Estimates for ideal, clean interfaces

At the ML-r2SCAN+rVV10 level, Nb₅Si₃(100)/Ni₃C(10-14) shows a work of separation of 4.7 J/m2.
At the ML-r2SCAN+rVV10 level, Al(111)/MgCN₂(11-20) (remark: this method failed a lab check: work of separation) shows a work of separation of 0.6 J/m2.
At the ML-r2SCAN+rVV10 level, Pmmn Ag3Sn(100) on Pm-3m ThRh3(111) shows a work of separation of 2.9 J/m2.
At the ML-r2SCAN+rVV10 level, cubic TaN(100)/IrGe₄(0001) shows a work of separation of 2.1 J/m2.
According to ML-r2SCAN+rVV10, Y₃Ge₅(010)/WSe₂(0001) (remark: this method failed a lab check: work of separation) has a work of separation of 0.5 J/m2.
According to ML-r2SCAN+rVV10, F-43m BeTe(110) on Fm-3m NaI(110) has a work of separation of 0.2 J/m2.
At the ML-r2SCAN+rVV10 level, ScAl₃(100)/SnF₄(001) (remark: this method failed a lab check: work of separation) shows a work of separation of 3 J/m2.
At the ML-r2SCAN+rVV10 level, F-43m AgI(100) on Ia-3 AgSbF6(100) shows a work of separation of 0.4 J/m2.